These calculated values have been blurred a little, so none is exact.

For CuPd(110)/HfSiO4(100), we find the approximate r2SCAN+rVV10 with HSE06 band edges electron barrier to be about 3.15 eV.
Here the electron barrier for the GaN/a-Zn0.7Zr0.3O0.79N0.34 interface (remark: a learned potential made the glass; this method failed a lab check: barrier for electrons) is given by approximate r2SCAN with hybrid band edges as -0.2 eV.
At the approximate r2SCAN+rVV10 with HSE06 band edges level, the electron barrier for Ta(110)/BeAl2O4(100) is 4.7 eV.
The electron barrier obtained with approximate r2SCAN with HSE06 band edges for a C49-TiSi2 contact to Si(110), with interfacial Sr (remark: this method failed its lab check) is about 0.18 eV.
What does approximate r2SCAN+rVV10 with HSE06 band edges give for the electron barrier of PtTe(0001) on top of WS2(0001) (remark: this method failed a lab check: a barrier's change between two metals on one substrate)? 0.6 eV.
Here the electron barrier for In(101) on LaGaO3(010) (orthorhombic perovskite structure) is given by approximate r2SCAN+rVV10 with HSE06 band edges as 2.6 eV.
The approximate r2SCAN+rVV10 with HSE06 band edges functional places the electron barrier for an IrO2(110) contact to monolayer BiOCl (remark: the sheet didn't stay whole; this method failed a lab check: a barrier's change between two contacts, against spectra) at 0.33 eV.
What does approximate r2SCAN+rVV10 with HSE06 band edges give for the electron barrier of monolayer GaTe on TiN(100) (remark: this method failed a lab check: a barrier's change between two contacts, against spectra)? 0.30 eV.
Evaluating the electron barrier for a ZrCu5 contact to 3C-SiC(001) (remark: this method failed its lab check) with approximate r2SCAN with HSE06 band edges gives 1.1 eV.
When TiN(001)/HfSiO4(100) is treated with approximate r2SCAN+rVV10 with HSE06 band edges, the electron barrier is about 1.22 eV.
The approximate r2SCAN+rVV10 with HSE06 band edges value of the electron barrier for Pm-3m YbPd(111) on P63mc CdS(0001)A (remark: this method failed a lab check: a barrier's change between two metals on one substrate) is about -0.18 eV.
The predicted electron barrier for RuO2(110) on top of K2PdCl6(100) (remark: this method failed a lab check: a barrier's change between two metals on one substrate), using approximate r2SCAN+rVV10 with HSE06 band edges, is 0.02 eV.
Result for a WSi2 contact to Si(001), with interfacial Ga (remark: this method failed its lab check), approximate r2SCAN with HSE06 band edges level, electron barrier: about 0.60 eV.
For a Cr contact to AlGaN2(0001) (remark: this method failed its lab check), the electron barrier at the approximate r2SCAN with HSE06 band edges level of theory is about 1.8 eV.
The approximate r2SCAN with HSE06 band edges result for the electron barrier of a Tb contact to β-Ga2O3(001) (remark: this method failed its lab check; 4f levels left out) is -0.1 eV.
At the approximate r2SCAN with HSE06 band edges level, the electron barrier for a WGe2 contact to α-Ga2O3(0001) (remark: this method failed its lab check) is 1.3 eV.
